Estimates for ideal, clean interfaces

Calculations on Pm-3m TmTl(110) on Cmcm ZrGe2(010) with ML-predicted r2SCAN+rVV10 yield a work of separation per unit area of 2.43 J m⁻².
With ML-predicted r2SCAN+rVV10, we obtain for a film of P-1 Nb2Se9(010) on P4/nmm BaZrN2(001) a work of separation per unit area of 0.69 J m⁻².
Calculations on a film of I41/amd Sn(101) on C2/m Al2O3(100) with ML-predicted r2SCAN+rVV10 (remark: this method failed a lab check: work of separation) yield a work of separation per unit area of 0.32 J m⁻².
With ML-predicted r2SCAN+rVV10, we obtain for La(111) in contact with NaTaO3(001) (orthorhombic perovskite type) (remark: this method failed a lab check: a work of adhesion's change between two substrates) an interface separation energy of 1.52 J m⁻².
Calculations on a film of P21/m TaSe3(001) on P63/mmc Nd(0001) with ML-predicted r2SCAN+rVV10 yield a work of separation per unit area of 2.4 J m⁻².
With ML-predicted r2SCAN+rVV10, we obtain for a film of Pa-3 PtAs2(110) on I-42d CuAlTe2(110) a work of separation per unit area of 1.31 J m⁻².
Calculations on a film of I4/mmm In(001) on F-43m GaN(111)A with ML-predicted r2SCAN+rVV10 (remark: this method failed a lab check: work of separation) yield a work of separation per unit area of 2.18 J m⁻².
Calculations on a film of Fm-3m Li2Se(111) on Fm-3m Li2S(111) with ML-predicted r2SCAN+rVV10 yield a work of separation per unit area of 0.91 J m⁻².